Compound, Space group, Theory, E_f [eV atom⁻¹]
Mg2BaSe2S, Cmc21, ML-HSE06+D3, -1.76
Li2ZnHfNb2W3O18, P3, ML-r²SCAN, -2.61
Ag2V2O7, C2/m, ML-r²SCAN, -1.63
Mo4O7, P-1, ML-r²SCAN+U, -1.94
Mn3As4Al, I4/mmm, ML-r²SCAN, -0.35
LiCu4Mg9BeGa5Te20, I-4, ML-r²SCAN+rVV10, -0.65
Rh4SeS7O24F8, P-1, ML-r²SCAN+rVV10, -1.40
SrBe2P2, P-3m1, ML-LAK, -0.77